Estimates, from a fitted model

# ML-estimated hardness [GPa]; ML-estimated Debye temperature [kelvins]; ML-estimated volume per atom [Å³]; ML-estimated polycrystalline Young's modulus [GPa]
Mn-W compound Mn$_{0.36}$W$_{0.64}$ (Im$\bar{3}$m, cubic) = 10 364 14.4 311
IrW2 = 10 364 15.2 393
lithium selenide (LiSe) = 1.1 262 19.8 40.3
Fe-Pd-Ni-Pt compound FePdNiPt = 2.4 313 13.3 199
Nb-Pb compound Nb$_5$Pb$_3$ = 3.3 227 20 129
TaRu2 = 8.0 338 15.0 275
Ti-Al compound Ti$_{1.7}$Al$_{0.3}$ = 3.8 443 17.1 135
MgSiN$_2$Yb$_{0.018}$In$_{0.002}$O$_{0.03}$ (Pna2$_1$, orthorhombic) = 17 873 10.7 273